compound	theory	remark	work per unit area to separate the interface without relaxation [J/m²]
crystalline Ni3Tc/a-Al2O3 interface, interfacial oxygen 4.5 nm⁻²	ML-r2SCAN meta-GGA	a learned potential made the glass	1.94
crystalline TaWN2 on amorphous Al2O3	ML-r2SCAN meta-GGA	a learned potential made the glass	1.18
ReZr/a-HfSiO4 interface	ML-r2SCAN meta-GGA	a learned potential made the glass	2.45
crystalline W3ZrC4/a-HfO2 interface	ML-r2SCAN meta-GGA	a learned potential made the glass	1.83
crystalline V3HfC4/a-HfO2 interface, interfacial oxygen 2 nm⁻²	ML-r2SCAN meta-GGA	a learned potential made the glass	2.86
largely disordered Zr3Rh on amorphous HfSiO4 with 7 O/nm² between them	ML-r2SCAN meta-GGA	a learned potential made the glass	2.53
Ta3Ca/a-HfO2 interface	ML-r2SCAN meta-GGA	a learned potential made the glass	2.67
Mn3Ta on amorphous Al2O3 with 7 O/nm² between them	ML-r2SCAN meta-GGA	a learned potential made the glass	2.03
largely disordered Tl3Ni/a-Al2O3 interface	ML-r2SCAN meta-GGA	a learned potential made the glass	0.38
Lu3Hf/a-Al2O3 interface	ML-r2SCAN meta-GGA	a learned potential made the glass	4.26
crystalline MoC/a-Al2O3 interface, interfacial oxygen 4.5 nm⁻²	ML-r2SCAN meta-GGA	a learned potential made the glass	2.19
CoGa/a-SiO2 interface	ML-r2SCAN meta-GGA	a learned potential made the glass	0.11